# Predictions of a model fitted to DFT for real and hypothetical materials

At the ML-r2SCAN+rVV10 level, Sr5In2P6 (Pbam) shows a formation energy of -1.1 eV per atom.

At the ML-r2SCAN+rVV10 level, C10H21NO7Zn (P-1) shows an estimated band gap of 4.9 eV.

According to ML-DD-RSH-CAM with spin-orbit coupling, NiBe7Sn8As16 (I-4) has an estimated band gap of 0.7 eV.

According to ML-DD-RSH-CAM, the fluorine vacancy in Rb4Lu3InBr4F12 (P-1) (remark: further charges may be stable) has a transition level above valence band (0/-1) of 5.9 eV.